Properties predicted by machine learning for possibly hypothetical materials.

Compound & Symmetry & Case & Functional & Remark & Result \\
\hline
Hf$_{2}$Ga in contact with AlGaAs$_{2}$(001) & - & - & ML-r2SCAN with HSE06 band edges & this method failed a lab check & electron injection barrier 0.81 eV \\
intermetallic Pd$_{7}$CuGa$_{2}$ & I4/mmm, #139 & (116) surface & ML-RPBE & - & ΔE$_{ads}$(OH) at the RPBE level 0.41 eV \\
Ba$_{3}$YPtRuO$_{9}$ & C2/m, #12 & (110) surface, from the bulk band edges & ML-HSE06 hybrid DFT & - & ionization potential (IP) 3.69 eV \\
magnesium aluminium oxide & Fd$\bar{3}$m, #227 & In-for-Mg substitution & ML-r2SCAN with HSE06 band edges & further charges may be stable & (-/0) level relative to the valence band maximum 6.45 eV \\
InAs/Hg$_{0.1875}$Mg$_{0.8125}$S$_{0.75}$Te$_{0.25}$ interface (substrate: InP(001)) & - & - & ML-HSE06+SOC & this method failed a lab check & E$_{c}$(second layer) - E$_{c}$(first layer) 0.77 eV \\
CsTbCl3 & C2/m & - & ML-HSE06 hybrid DFT & - & ion-clamped dielectric constant 3.65 \\
beryllium zinc phosphide (BeZnP$_{2}$) & Pca2$_{1}$, #29 & - & ML-r2SCAN meta-GGA & - & ion-clamped dielectric constant 11.7 \\
carbon & P6$_{3}$/mmc, #194 & dilute-limit Ru incorporation & ML-r2SCAN+rVV10 & - & solution energy relative to the elemental solute 5.32 eV \\
hafnium zirconium antimonide (Hf$_{2}$ZrSb$_{2}$) & P6$_{3}$/mmc, #194 & - & ML-r2SCAN+D4 & - & G 45.2 GPa \\
CoIrPPt & P4/nmm, #129 & - & ML-r2SCAN meta-GGA & - & bulk modulus 250 GPa \\
PaN5Si & P4/mmm & (112) surface & ML-r2SCAN meta-GGA & - & work function Φ 4.35 eV \\
InNb(PO4)2 & P21/m & - & ML-r2SCAN meta-GGA & - & electron effective mass m* 3.8 m_0 \\
In$_{x}$Ga$_{1-x}$Sb (x = 0.5625)/In$_{x}$Al$_{1-x}$Sb (x = 0.625) interface (substrate: GaSb(110)) & - & - & ML-HSE06+SOC & this method failed a lab check & E$_{v}$(first layer) - E$_{v}$(second layer) 0.13 eV \\
Cu2TeBr2 & R3 & - & ML-HSE06 hybrid DFT & - & estimated band gap 1.22 eV \\
Si$_{0.53}$Al$_{0.36}$B$_{0.11}$O$_{1.284}$N$_{0.321}$ glass & - & - & ML-r2SCAN+rVV10 & a learned potential made the glass & energy of formation ΔE$_{f}$ -2.55 eV/atom \\
largely disordered IrLu/a-Al$_{2}$O$_{3}$, with 4.5 O/nm² at the interface & - & - & ML-r2SCAN meta-GGA & a learned potential made the glass; this method failed a lab check & EWF 3.67 eV \\
francium rhenium fluoride (FrReF$_{6}$) & R$\bar{3}$m, #166 & (0001) surface, from the bulk band edges & ML-r2SCAN meta-GGA & - & ionization potential (IP) 5.30 eV \\
a-Pr$_{0.8}$Y$_{0.2}$O$_{1.5}$ on a GaN substrate & - & - & ML-r2SCAN with hybrid band edges & a learned potential made the glass; this method failed a lab check; 4f levels left out & electron tunneling barrier 1.41 eV \\
amorphous SiO$_{2}$/HfO$_{2}$ interface modified by an oxide layer of 75 at.% Ta and 25 at.% Pa on a cation basis & - & - & ML-r2SCAN meta-GGA & a learned potential made the glass; this method failed a lab check; the HfO2 is largely crystalline & V$_{th}$ shift -0.211 V \\
barium platinum lead bromide (BaPtPbBr$_{6}$) & P3, #143 & - & ML-r2SCAN+U and HSE06 & - & ion-clamped dielectric constant 4.18 \\
Ge$_{1-x}$Sn$_{x}$ (x = 0.0625)/Si$_{0.65625}$Ge$_{0.21875}$Sn$_{0.125}$ interface (substrate: Si(001)) & - & - & ML-HSE06+SOC & this method failed a lab check & E$_{c}$(second layer) - E$_{c}$(first layer) -0.30 eV \\
Ru13Sn3 & Pm-3m & (110) surface & ML-RPBE & - & E$_{ads}$(C) from RPBE 1.24 eV \\
La(111) bonded to TaN(11$\bar{2}$0) (ε-TaN type) & - & - & ML-r2SCAN+rVV10 & this method failed a lab check & W$_{sep}$ 2.70 J m⁻² \\
InP/In$_{0.8125}$Al$_{0.0625}$Ga$_{0.125}$As interface (substrate: GaSb(001)) & - & - & ML-HSE06+SOC & this method failed a lab check & E$_{v}$(first layer) - E$_{v}$(second layer) -0.26 eV \\